# Learned estimates of DFT results for real and hypothetical materials

| Compound | Theory | Remark | Formation energy per atom [eV per atom] |
|---|---|---|---|
| amorphous Si89Sr11 oxynitride with 50% N | ML-r2SCAN+rVV10 | a learned potential made the glass | -1.99 |
| a-Si25.8Zr8.5Ca6O29.8N29.8 | ML-r2SCAN+rVV10 | a learned potential made the glass | -2.19 |
| amorphous Ta73Si23Ti4 | ML-DFT-r2SCAN | a learned potential made the glass | -0.19 |
| a-Hf30Lu6.6O50.8N12.7 | ML-r2SCAN+rVV10 | a learned potential made the glass | -3.32 |
| a-SiN0.562 (mass density 2.130 g cm⁻³) | ML-r2SCAN+rVV10 | a learned potential made the glass | -0.42 |
| amorphous Si50Mg36P14 oxide | ML-r2SCAN+rVV10 | a learned potential made the glass | -2.91 |
| amorphous silver-arsenic-selenium (23 at.% Ag, 38 at.% As and 39 at.% Se) | ML-r2SCAN+rVV10 | a learned potential made the glass | 0.01 |
| amorphous iron-phosphorus-tellurium (85 at.% Fe, 10 at.% P and 5 at.% Te) | ML-DFT-r2SCAN | a learned potential made the glass | 0.01 |
| amorphous titanium-zirconium-nitrogen (54 at.% Ti, 16 at.% Zr and 30 at.% N) | ML-DFT-r2SCAN | a learned potential made the glass | -1.00 |
| amorphous germanium-silicon-selenium (34 at.% Ge, 26 at.% Si and 40 at.% Se) | ML-r2SCAN+rVV10 | a learned potential made the glass | -0.09 |
| amorphous Si47H44N9 at 1.817 g/cm³ | ML-r2SCAN+rVV10 | a learned potential made the glass | -0.03 |
| a-SiB6.143 (mass density 1.827 g cm⁻³) | ML-r2SCAN+rVV10 | a learned potential made the glass | 0.36 |
| amorphous Lu79La13Si8 oxide | ML-r2SCAN+rVV10 | a learned potential made the glass | -3.66 |
| tungsten-tantalum-boron-phosphorus metallic glass (72 at.% W, 6 at.% Ta, 7 at.% B and 15 at.% P) | ML-DFT-r2SCAN | a learned potential made the glass | 0.14 |
| a-Si32.3Al7.1O31.5N29.1 | ML-r2SCAN+rVV10 | a learned potential made the glass | -1.99 |
| amorphous Ge65Hf26Mg9 oxide | ML-r2SCAN+rVV10 | a learned potential made the glass | -2.33 |
| amorphous Sn44In34Ga22 oxide | ML-r2SCAN+rVV10 | a learned potential made the glass | -1.81 |
| amorphous barium-arsenic-tellurium-selenium (30 at.% Ba, 41 at.% As, 15 at.% Te and 14 at.% Se) | ML-r2SCAN+rVV10 | a learned potential made the glass | -0.85 |
| amorphous iron-silicon-arsenic-tellurium (13 at.% Fe, 52 at.% Si, 8 at.% As and 27 at.% Te) | ML-r2SCAN+rVV10 | a learned potential made the glass | 0.05 |
| amorphous W48Al24Hf17Ti11 oxide | ML-r2SCAN+rVV10 | a learned potential made the glass | -2.73 |
| a-Zn29.3Te13.8O56.9 | ML-r2SCAN+rVV10 | a learned potential made the glass | -1.45 |
| zirconium-copper-titanium-boron metallic glass (64 at.% Zr, 10 at.% Cu, 6 at.% Ti and 20 at.% B) | ML-DFT-r2SCAN | a learned potential made the glass | -0.12 |
| amorphous Co63Al37 oxide | ML-r2SCAN+rVV10 | a learned potential made the glass | -2.29 |
| a-Zn21.5Sn10.9Ga9.7O57.9 | ML-r2SCAN+rVV10 | a learned potential made the glass | -1.73 |